At the ML-r²SCAN level, ZnHfS3 [Pnma] shows an electronic dielectric constant of 6.49. According to ML-r²SCAN, the (10-11) Al17Ge2Au7O33 surface [P63/mmc, no. 194] has a γ_surf of 1.49 J/m^2. At the ML-r²SCAN level, the (11-20) facet of beryllium telluride BeTe [P63mc, no. 186] shows an ionization energy of 5.55 eV. According to ML-r2SCAN+rVV10 with HSE06 band edges, the Sb(0001)/Y2SiO5(−111) interface has an n-type Schottky barrier of 3.48 eV. According to an ML model of an optimally tuned hybrid with spin-orbit coupling, K2BiTi2NbO9 [Pmm2] has an estimated band gap of 3.97 eV. According to ML-r2SCAN with HSE06's shift, amorphous Ge16As3Te81 (remark: a learned potential made the glass; this method failed a lab check) has an estimated optical band gap (Tauc) of 0.60 eV. At the ML-r2SCAN+U level, Ba3Cr2NbO9 [P-3m1] shows a bulk elastic modulus of 165 GPa. At the ML-HSE06, on the structure from r2SCAN+U level, the zirconium molybdenum oxide ZrMoO4 [P2/c, no. 13] shows an electronic dielectric constant of 5.63. At the ML-HSE06 + SOC level, the junction between InxAl1−xAs (x = 0.25) and InP, pseudomorphic on GaAs(110) (remark: this method failed a lab check) shows a ΔEc (InP relative to In0.25Al0.75As) of -0.25 eV. According to ML-r2SCAN+rVV10, Sn3AsSe6 [P21/m, no. 11] has a shear modulus G of 12.5 GPa. According to ML-r2SCAN+rVV10, ε-GaSe(0001) on tetragonal PdHg(110) (remark: this method failed a lab check) has a work per unit area to separate the interface into two free surfaces of 0.51 J/m^2. According to ML-r2SCAN+rVV10 with HSE06 band edges, cobalt replacing copper (CoCu) in Cu2CdGeTeSe3 [Cm, no. 8] (remark: further charges may be stable) has an ε(+/0) − Ev of 0.59 eV. According to ML-HSE06, Ba2Yb(BO3)2Cl [P21/m, no. 11] has an estimated band gap of 4.39 eV. According to ML-r²SCAN, amorphous Nb0.23In0.22Te0.39Se0.16 (remark: a learned potential made the glass) has a total dielectric constant (electronic + ionic) of 24.1. At the ML-r2SCAN+rVV10 level, the calcium cadmium fluoride Ca2CdF6 [P-62m, no. 189] shows an estimated band gap of 5.70 eV. At the ML-r²SCAN level, Sr6MgScAl3Ga6 [P-3m1] shows a bulk elastic modulus of 41.0 GPa.